Properties predicted by machine learning for known or invented materials.

Calculations on melt-quenched amorphous Ta10.2Sc8.3Si7.6Ti6.9O67 with ML-r2SCAN (remark: a learned potential made the glass) yield an energy of formation (E_form) of -3.1 eV per atom.